Within ML-r2SCAN, Li2Pd5Si (space group Pbam, no. 55) is found to have a net moment of 0.000 μB/atom.

Sc11Ga20NbO48 (space group F222, no. 22) was studied in ML-r2SCAN, where its net moment equals 0.016 μB/atom.